Task: estimate the ML-r²SCAN result for the (100) facet of BaMgPt₂Ga in I4̄m2.
Answer: ΔE_F* (r2SCAN) -2.28 eV